Estimated by a model fitted to DFT

surrogate HSE06 hybrid DFT predicts that the P_O–O_i pair in alpha-SnO has a complex binding energy (isolated defects minus complex) for (P_O-O_i)^{0} from P_O^{-1} + O_i^{0} + h⁺ of 0.84 eV.

surrogate HSE06 hybrid DFT gives the Sn_Si–C_i pair in alpha-quartz SiO2 (space group P3_221) a complex binding energy (isolated defects minus complex) for neutral defects of 1.06 eV.

estimated HSE06 hybrid DFT predicts that the Na_Ga–Cr_i pair in wurtzite GaN (space group P6_3mc) has a complex binding energy (isolated defects minus complex) for (Na_Ga-Cr_i)^{-1} from Na_Ga^{-2} + Cr_i^{+1} of 1.73 eV.

estimated HSE06 hybrid DFT gives the B_Sn–Nb_Sn pair in cassiterite (SnO2) a complex binding energy (isolated defects minus complex) for (B_Sn-Nb_Sn)^{+2} from B_Sn^{+1} + Nb_Sn^{+1} of 0.11 eV.